Machine-learning estimates, not calculations

When Bi4Se3(0001) (R-3m) on CoSi(100) (P213) is calculated with ML-r2SCAN+rVV10, the work of separation (WoS) is 0.9 J/m^2.